Output of a DFT surrogate for materials that may not exist

## CsAuPuSe3 (Cmcm, no. 63)
ML-DFT-r2SCAN results
mh* (∥ c): 1.1 m_e

## Ba2Al7BSe14 (P-1, no. 2)
ML-r2SCAN+rVV10 results
mh* (∥ c): 1.9 m_e

## RbTlI2 (R-3m, no. 166)
ML-r2SCAN+rVV10 results
mh* (∥ c): 2.2 m_e

## Ge6H15BrS3CsO3 (P31c, no. 159)
ML-r2SCAN+rVV10 results
mh* (∥ c): 8 m_e

## VOBr3 (Pnma, no. 62)
ML-r2SCAN+rVV10 results
mh* (∥ c): 4 m_e

## La3Al5Ga3CuSe14 (P-1)
ML-r2SCAN+rVV10 results
mh* (∥ c): 1.6 m_e

## Ba4SrS5 (R-3m, no. 166)
ML-r2SCAN+rVV10 results
mh* (∥ c): 1.2 m_e

## Mg14ZnCuO16 (Pmmm, no. 47)
ML-r2SCAN+U results
mh* (∥ c): 2.8 m_e

## Rb2WOF4 (Cmcm, no. 63)
ML-DFT-r2SCAN results
mh* (∥ c): 5 m_e

## Li2CaZnF6 (R3)
ML-DFT-r2SCAN results
mh* (∥ c): 11 m_e

## Sc3BSe6 (Cmc21, no. 36)
ML-DFT-r2SCAN results
mh* (∥ c): 0.7 m_e

## Li3MnBr5 (I4/mcm, no. 140)
ML-r2SCAN+U+rVV10 results
mh* (∥ c): 2.8 m_e

## Ca4Be3(SeO4)F12 (P-4m2)
ML-r2SCAN+rVV10 results
mh* (∥ c): 12 m_e

## K3OCl (Pnma, no. 62)
ML-r2SCAN+rVV10 results
mh* (∥ c): 7 m_e

## Cs3Ni2F7 (C2, no. 5)
ML-r2SCAN+U results
mh* (∥ c): 26 m_e

## Cu3NbTe2S2 (Cmm2, no. 35)
ML-DFT-r2SCAN results
mh* (∥ c): 0.7 m_e

## Cs2AuBi (P21/m, no. 11)
ML-DFT-r2SCAN results
mh* (∥ c): 1.7 m_e

## CsNa3I4 (Cmmm)
ML-r2SCAN+rVV10 results
mh* (∥ c): 1.8 m_e

## Ga2ZrF8 (P-3m1)
ML-DFT-r2SCAN results
mh* (∥ c): 1.7 m_e

## BrOCl3 (P42/mnm)
ML-r2SCAN+rVV10 results
mh* (∥ c): 3 m_e

## CaRePt3N6F (P-1)
ML-DFT-r2SCAN results
mh* (∥ c): 1.0 m_e

## Zn2CuTeO6 (I4/mmm, no. 139)
ML-DFT-r2SCAN results
mh* (∥ c): 5 m_e

## BaUHfO6 (P-31c, no. 163)
ML-r2SCAN+rVV10 results
mh* (∥ c): 4 m_e

## LaNpO4 (P4/mmm, no. 123)
ML-DFT-r2SCAN results
mh* (∥ c): 5 m_e